Formula, Space group, Functional, Shear modulus G [GPa]
Ca8Sb5P, I-4, ML-r²SCAN+rVV10, 21.3
GdRbS4, "P4/nbm, No. 125", ML-r²SCAN+rVV10, 27.3
C26H24ZrN2O12, "P-1, No. 2", ML-r²SCAN+rVV10, 8.1
Ta5Mg2Si6, "R-3m, No. 166", ML-DFT (r2SCAN), 75
Al2InPd5, "I4/mmm, No. 139", ML-DFT (r2SCAN), 51
GaZnPr, "P-62m, No. 189", ML-DFT-PBEsol, 43.1
WLa2O6, "Cm, No. 8", ML-r²SCAN+U, 50
MoPrO4Cl, "C2/m, No. 12", ML-DFT (r2SCAN), 18.1
C7H9BrN4O2, P-1, ML-r²SCAN+rVV10, 6.0
Sc4Mn3Au, R-3m, ML-DFT (r2SCAN), 37.3
Ge3Se4, "P1, No. 1", ML-DFT (r2SCAN), 10.5
Rh5Cu9Ge2O16, "P-1, No. 2", ML-r²SCAN+U, 45.4
Ga3MnSc12Zr16N32, "P-1, No. 2", ML-DFT (r2SCAN), 143
CuGe3F8, "C2/m, No. 12", ML-r²SCAN+U, 8.6
BaYB2O6, "Pmm2, No. 25", ML-DFT (r2SCAN), 28.9
Zn3Sr2Ba, "P4/mmm, No. 123", ML-DFT (r2SCAN), 17.7
Mg2V3Nb2, "C2/m, No. 12", ML-DFT (r2SCAN), 42.6
GaCu2BS4, "I-4, No. 82", ML-DFT (r2SCAN), 50
Ga14La3Ba2Si7B6, "Pca2_1, No. 29", ML-DFT (r2SCAN), 60
Sn4Zn4Ba3, "Immm, No. 71", ML-DFT (r2SCAN), 29.8
Fe3URb6O9, "Cmcm, No. 63", ML-DFT (r2SCAN), 21.7
Zr3InC2, "P6_3/mmc, No. 194", ML-DFT (r2SCAN), 102
Sn3Sb2O6F10, "P2_1, No. 4", ML-r²SCAN+rVV10, 44.1
ZrVSi2O7, C2, ML-r²SCAN+U, 72